Predictions of a model fitted to DFT (not calculations).

Tl(0001)/rock salt-type ScN(001) interface by ML-r2SCAN+rVV10 (remark: this method failed a lab check) -> W_sep 0.7 J/m^2
Rh(111) on IrO2(101) (rutile structure) by ML-r2SCAN+rVV10 (remark: this method failed a lab check) -> W_sep 2.9 J/m^2
Ru(0001)/SiO2(0001) (quartz type) interface by ML-r2SCAN+rVV10 (remark: this method failed a lab check) -> W_sep 0.4 J/m^2
Ru(0001)/Ta-terminated ε-Fe2N-type Ta2N(0001) interface by ML-r2SCAN+rVV10 (remark: this method failed a lab check) -> W_sep 6.3 J/m^2